Estimates, from a fitted model

Columns: ML-estimated electron effective mass [m₀]; ML-estimated volume per atom [Å³]; ML-estimated enthalpy of formation from the elements [eV/atom]; ML-estimated compression modulus [gigapascals]
NbAg3F8, 1.70, 14.2, -2.2, 42.3
Cd1.45Sc0.08In1.02Sn0.45O4, 0.207, 12.9, -1.7, 157
Cd0.5Hg0.5Te, 0.0365, 34, -0.32, 39.4
As0.975Ge0.025, 0.240, 23, 0.00, 37.7
Be2CrGe2As5, 0.71, 18.9, -0.19, 72
GaAlSb2, 0.102, 29, -0.25, 57
Al0.02In0.98As [F-43m], 0.0235, 28, -0.30, 59
Sr0.98Y0.02ZrO3, 0.81, 13.8, -3.7, 155
Ca6Sc3Ga3Ru2O19, 4.15, 11.7, -2.9, 158
dithallium trisulfide, 0.391, 26, -0.24, 23.9
GeC, 0.376, 11.9, 0.12, 198
NaRu2Br7, 7.0, 28, -0.70, 15.2
ScN0.96As0.04, 0.282, 11.6, -2.1, 209
Ga5AgS8, 0.262, 21, -0.8, 48.5
SrMg3InGaO7, 0.355, 12.1, -2.7, 130
CdSb2, 0.154, 31, -0.03, 34.4
K3Li3Zn3Sb4, 0.206, 27, -0.53, 27.9
NaYSe1.92S0.08O6, 2.56, 14.7, -2.0, 43.3
Fe0.98Te0.5Se0.5, 1.57, 20, -0.24, 34.0
PH4NO2 [P21/c], 1.31, 9.5, -1.0, 15.5
Na0.05In5Ag0.95S8, 0.201, 23, -0.69, 67
AgRh3Br10, 1.86, 26, -0.55, 25.4
Ir0.776As0.194Te2, 0.312, 24, -0.36, 101
NdDy3S6, 0.62, 23, -2.4, 80